Properties predicted by machine learning for possibly hypothetical materials (not calculations)

ML-r²SCAN+U+rVV10 run on Cr3Ga2Ge3Br3O12 in P-4m2, #115 finished: rigidity modulus = 48.1 GPa